Estimated by a model fitted to DFT

According to estimated r2SCAN+rVV10, Ca2SiO4(100)/Ba2ZrS4(001) has a work of separation of 0.9 J/m².
According to estimated r2SCAN+rVV10, P63/m Nb3Se4(10-10) on I4/mmm Sm2O2Te(103) (remark: this method failed a lab check: work of separation) has a work of separation of 1 J/m².
According to estimated r2SCAN+rVV10, Cmcm Pd3Te2(110) on Pnnm InS(010) (remark: this method failed a lab check: work of separation) has a work of separation of 0.9 J/m².
At the estimated r2SCAN+rVV10 level, Ag2F(01-11)/YGe3(010) shows a work of separation of 2.9 J/m².
At the estimated r2SCAN+rVV10 level, Cu(100)/Ti5Si3(10-10) shows a work of separation of 3.8 J/m².
At the estimated r2SCAN+rVV10 level, hexagonal C(0001)/RbLuSe2(0001) (remark: this method failed a lab check: work of separation) shows a work of separation of 0.2 J/m².
According to estimated r2SCAN+rVV10, SrNb2O6(010)/GaSb(110) has a work of separation of 0.4 J/m².
At the estimated r2SCAN+rVV10 level, Co2Si(001)/YB2(10-10) shows a work of separation of 4.8 J/m².